Approximate values from a learned model for known or invented materials.

When triclinic Pr6Si4S17 (P-1) is calculated with ML-r²SCAN (remark: 4f levels left out), the predicted direct gap E_g^dir is 2.68 eV.
When monoclinic N10H9BrRu (P2_1/m) is calculated with ML-HSE, the predicted direct gap E_g^dir is 3.88 eV.
When rhombohedral BaAgB9O15 (R3c) is calculated with ML-r²SCAN, the predicted direct gap E_g^dir is 4.37 eV.
We ran ML-r²SCAN on tetragonal Ag2MgGeS4 (I-4) and found that its predicted direct gap E_g^dir is 1.74 eV.
When trigonal GaAlTeO6 (P-31c) is calculated with ML-HSE, the predicted direct gap E_g^dir is 4.17 eV.
We ran ML-r2SCAN+U on CaSm6V4O20 (P-1) (remark: 4f levels left out) and found that its predicted direct gap E_g^dir is 3.47 eV.
When La6Ge3At2Cl4 (P3m1) is calculated with ML-r2SCAN+rVV10, the predicted direct gap E_g^dir is 0.38 eV.
We ran ML-HSEsol on Ba3MgTa2O9 (P-3m1) and found that its predicted direct gap E_g^dir is 5.04 eV.
We ran ML-HSE on triclinic MnTl2CdBi2S6 (P-1) and found that its predicted direct gap E_g^dir is 1.60 eV.
When orthorhombic K2Th2Se5 (Cmcm) is calculated with ML-HSE, the predicted direct gap E_g^dir is 2.20 eV.
We ran ML-HSE06+D3 on rhombohedral GaGeS (R-3m) and found that its predicted direct gap E_g^dir is 1.05 eV.
When monoclinic As10H6Br4O2Mo2 (P2_1) is calculated with ML-HSE, the predicted direct gap E_g^dir is 1.91 eV.
When BAs3N6 (P1) is calculated with ML-HSE, the predicted direct gap E_g^dir is 3.58 eV.
When Li3VO4 (I-43m) is calculated with ML-GW (G₀W₀@r2SCAN), the predicted direct gap E_g^dir is 5.58 eV.
When triclinic Cs4Zr6BBr17 (P1) is calculated with ML-HSE, the predicted direct gap E_g^dir is 1.57 eV.
When rhombohedral Ca2Y2Se5 (R-3m) is calculated with ML-r²SCAN, the predicted direct gap E_g^dir is 2.60 eV.